* hexagonal Fe3Co7PtS17 in P-6m2: ML-r2SCAN CIELAB lightness L* 73
* tetragonal NiFe3Si8 in P4/mmm: ML-r2SCAN CIELAB lightness L* 69
* hexagonal SrPd6SiBi3 in P-6m2: ML-r2SCAN CIELAB lightness L* 78
* hexagonal HfZr2Fe9Pd4 in P6/mmm: ML-r2SCAN CIELAB lightness L* 80